| compound | symmetry | case | functional | remark | result |
|---|---|---|---|---|---|
| CaSn<sub>3</sub>Ir<sub>4</sub>S<sub>12</sub> | Pmma, no. 51 | single Sn ↔ Ir site swap, charge: 0 | ML-r²SCAN | - | antisite pair formation energy (nearby sites) 1.88 eV |
| In2AsP | R3m | Br on P's site | ML-r2SCAN+rVV10 with HSE06 band edges | further charges may be stable | (+/0) donor level above the valence band 0.80 eV |